Machine-learning estimates, not calculations

## fcc Pb(100) on top of monoclinic InTaO₄(110)
surrogate r2SCAN+rVV10 results
remark: this method failed a lab check: work of separation
work of separation W_sep: 0.74 J m-2

## half-Heusler LiAlSi(110) on top of tetragonal BaCu₂O₂(001)
surrogate r2SCAN+rVV10 results
work of separation W_sep: 1.55 J m-2